Output of a DFT surrogate for real and hypothetical materials (not calculations).

compound  method  remark  barrier height ΦBn [eV]
monolayer ZrS2/Cu(110)  ML-r2SCAN+rVV10 with HSE06 band edges  this method failed a lab check  0.35
monolayer MoSe2/CuZn(110)  ML-r2SCAN+rVV10 with HSE06 band edges  this method failed a lab check  0.58
monolayer ZrS2/Ta2Se  ML-r2SCAN+rVV10 with HSE06 band edges  this method failed a lab check  0.26
monolayer ZrSe3/NiAl(110)  ML-r2SCAN+rVV10 with HSE06 band edges  this method failed a lab check  0.23
monolayer WSe2/RuAl(110)  ML-r2SCAN+rVV10 with HSE06 band edges  this method failed a lab check  0.86
monolayer ZrSe3/RuO2(110)  ML-r2SCAN+rVV10 with HSE06 band edges  this method failed a lab check  0.58
monolayer WS2/HfTe2  ML-r2SCAN+rVV10 with HSE06 band edges  this method failed a lab check  1.06
monolayer BiOBr on Ta2Se  ML-r2SCAN+rVV10 with HSE06 band edges  this method failed a lab check  -0.41